## TaZn3 in Pm-3m, No. 221
ML-r²SCAN results
G: 87 GPa

## Zr5Ti35Bi24 in Pnma, No. 62
ML-r2SCAN+rVV10 results
G: 48.4 GPa

## Tl3Cr2Hg3Se4F12 in Pc, No. 7
ML-r2SCAN+U+rVV10 results
G: 13.2 GPa

## Ca16NbSi7O32 in C2/m, No. 12
ML-r²SCAN results
G: 57 GPa

## La3Ni2Sn7 in Cmmm
ML-GGA-PBEsol results
G: 36.8 GPa

## SrZr6Sc4Pd3O22 in P-1
ML-r²SCAN results
G: 78 GPa

## Ce8SbN3 in P-6, No. 174
ML-r²SCAN results
G: 32.6 GPa

## Li2MnGa2SiO6 in P21, No. 4
ML-r2SCAN+U results
G: 42.8 GPa

## Li2ZnVSe3S in Cm, No. 8
ML-r2SCAN+rVV10 results
G: 13.4 GPa

## Y2NiCu2 in C2/m, No. 12
ML-r²SCAN results
G: 22.7 GPa

## KLuF4 in P4/nbm, No. 125
ML-r²SCAN results
G: 30.6 GPa

## Hf3Sc4Ti2N9 in P-4m2, No. 115
ML-r²SCAN results
G: 184 GPa